formula, symmetry, system, method, remark, result
Ge4SeO3, "P-1, no. 2", "O/Se site exchange, charge: 0", ML-r²SCAN+rVV10, -, antisite pair formation energy (nearby sites) 1.3 eV
Ge2Fe2C3 (20-27), "P6_3/mmc, no. 194", -, ML-DFT (PBEsol), -, surface energy σ 1.4 J m⁻²
I-42m Cu2CdGeTe4(110) on R-3m Bi2Te3(0001), -, -, ML-r²SCAN+rVV10 with HSE06 band edges, -, valence band offset E_v(Cu2CdGeTe4) − E_v(Bi2Te3) 0.5 eV
Cu, -, dilute O dopant, ML-r2SCAN meta-GGA, -, enthalpy of solution from the pure element 0.2 eV
amorphous silicon boron aluminum oxide (Si0.61B0.26Al0.13O1.805), -, -, ML-r²SCAN with HSE06's shift, a learned potential made the glass; this method failed a lab check, estimated Tauc bandgap E_g 7.6 eV
SnAl2O4, "Pbcn, no. 60", -, ML-HSE06 hybrid DFT, -, formation enthalpy -2.5 eV/atom
Na6PoO6, "R-3, no. 148", -, ML-r2SCAN meta-GGA, -, hole effective mass m_h* 14 m0
LaSi2 on InAs(001), -, -, ML-r²SCAN with HSE06 band edges, this method failed a lab check, barrier height Φ_Bn -0.6 eV
Ga3H9C2N4, P21/c, -, ML-r2SCAN meta-GGA, -, conduction-band effective mass 0.7 m0
Mg3Cu2Ti4, "C2/m, no. 12", -, ML-r2SCAN meta-GGA, -, incompressibility 79 GPa
Tl9GaTi3Se12, "P2_1, no. 4", -, ML-r2SCAN meta-GGA, -, estimated energy gap 1.9 eV
Cd3Ti deposited on amorphous Al2O3, -, -, ML-r2SCAN meta-GGA, a learned potential made the glass; this method failed a lab check, EWF 3.7 eV